# Output of a DFT surrogate for materials that may not exist

compound & symmetry & case & method & result \\
\hline
orthorhombic ZrTi2CoNi2B12 & Imma, No. 74 & (011) facet & ML-r²SCAN & oxygen adsorption energy calculated with the r²SCAN functional -1.50 eV \\
orthorhombic Ba2Ag & Pnma, No. 62 & (001) facet & ML-r²SCAN & fluorine adsorption energy calculated with the r²SCAN functional -3.13 eV \\
monoclinic In3Ga2Ag4Au9 & C2, No. 5 & (30-1) facet & an ML model of the study of adsorption in HSE06 (starting from r²SCAN's structures) & HSE06 ΔE_ads(H) 0.06 eV \\
cubic MnSr2Au & Fm-3m, No. 225 & (110) facet & ML-RPBE & O adsorption energy (RPBE) -1.77 eV \\
tetragonal Ta6In8W2S5O15 & P4/mmm, No. 123 & (102) facet & ML-r²SCAN & fluorine adsorption energy calculated with the r²SCAN functional -2.07 eV \\
orthorhombic Pr3Hf3ZrSi3B11C2 & Amm2, No. 38 & (001) facet & ML-RPBE & ΔE_ads(CH3) at the RPBE level 0.23 eV \\
Ta3Pt3HfSe6S8 & P-3 & (0001) surface & an ML model of the study of adsorption in HSE06 (starting from r²SCAN+rVV10's structures) & energy of adsorption of CO from the Heyd–Scuseria–Ernzerhof (HSE06) functional -0.12 eV \\
orthorhombic LiTa3N5 & Cmcm, No. 63 & (010) facet & ML-RPBE & O adsorption energy (RPBE) -0.56 eV \\
MnZn4 & I4/m & (121) surface & ML-RPBE & H adsorption energy (RPBE) 0.15 eV \\
Cu5Sn4P & P4/mmm & (001) surface & ML-RPBE & O adsorption energy (RPBE) 0.92 eV \\
tetragonal HfAs12Ge3 & P4/mmm, No. 123 & (211) facet & ML-r²SCAN & *NH3 adsorption energy ΔE from r2SCAN -1.16 eV \\
Ru4Pt3Au & Pm & (102) surface & ML-RPBE & H adsorption energy (RPBE) -0.47 eV \\
orthorhombic Ti2AlGa & Cmcm, No. 63 & (001) facet & an ML model of the study of adsorption in HSE06 (starting from r²SCAN's structures) & HSE06 ΔE_ads(O) -2.40 eV \\
hexagonal ScGaO3 & P63cm, No. 185 & (11-20) facet & an ML model of the study of adsorption in HSE06 (starting from r²SCAN's structures) & energy of adsorption of OH from the Heyd–Scuseria–Ernzerhof (HSE06) functional 1.77 eV \\
CaAl2Si2 & P-3m1 & (01-11) surface & an ML model of the study of adsorption in HSE06 (starting from r²SCAN's structures) & HSE06 ΔE_ads(H) 0.03 eV \\
hexagonal HfNbSi4 & P6/mmm, No. 191 & (10-12) facet & ML-r²SCAN & hydrogen adsorption energy calculated with the r²SCAN functional -0.46 eV \\
Ni3Ru3Rh2 & P2/m & (001) surface & ML-RPBE & H adsorption energy (RPBE) -0.35 eV \\
cubic CaCu & Pm-3m, No. 221 & (110) facet & ML-r²SCAN & hydrogen adsorption energy calculated with the r²SCAN functional -0.63 eV \\
tetragonal ScHf4TiSn4 & P4/m, No. 83 & (100) facet & ML-RPBE & ΔE_ads(OH) at the RPBE level -2.27 eV \\
monoclinic Sc2SiO5 & P21/c, No. 14 & (110) facet & an ML model of the study of adsorption in HSE06 (starting from r²SCAN's structures) & energy of adsorption of OH from the Heyd–Scuseria–Ernzerhof (HSE06) functional 1.91 eV \\
ScNiGe & Pnma & (101) surface & ML-r²SCAN & carbon adsorption energy calculated with the r²SCAN functional 2.23 eV \\
Mg4NiPb & Immm & (011) surface & an ML model of the study of adsorption in HSE06+D4 (starting from r²SCAN's structures) & Cl adsorption energy (HSE06+D4) -2.24 eV \\
tetragonal TaZr8 & I4/mmm, No. 139 & (110) facet & ML-RPBE & ΔE_ads(CO) at the RPBE level -2.93 eV \\
monoclinic Na2TlPaTe4 & P2/m, No. 10 & (101) facet & ML-r²SCAN & *CO adsorption energy ΔE from r2SCAN -0.47 eV \\
cubic Sc2GeSe4 & Fd-3m, No. 227 & (111) facet & an ML model of the study of adsorption in HSE06+D4 (starting from r²SCAN+rVV10's structures) & O adsorption energy (HSE06+D4) 0.09 eV \\
Pd3In2As & Cmcm & (201) surface & ML-RPBE & H adsorption energy (RPBE) -0.04 eV \\
rhombohedral Y2Zr2Ga2Co9Pd & R-3m, No. 166 & (01-15) facet & ML-RPBE & H adsorption energy (RPBE) -0.72 eV \\
rhombohedral Rb3KPd2As2 & R-3, No. 148 & (0001) facet & ML-RPBE & H adsorption energy (RPBE) 0.09 eV \\
orthorhombic MgAl2S4 & Fddd, No. 70 & (001) facet & an ML model of the study of adsorption in HSE06+D4 (starting from r²SCAN's structures) & O adsorption energy (HSE06+D4) 1.50 eV \\
BaMg9Ag3 & C2/m & (100) surface & ML-r²SCAN & hydrogen adsorption energy calculated with the r²SCAN functional -0.46 eV \\
monoclinic V2TcCr2Sb4 & C2/m, No. 12 & (101) facet & ML-RPBE & ΔE_ads(CO) at the RPBE level -1.46 eV \\
PTe & P-3m1 & (10-10) surface & ML-RPBE & O adsorption energy (RPBE) 0.66 eV \\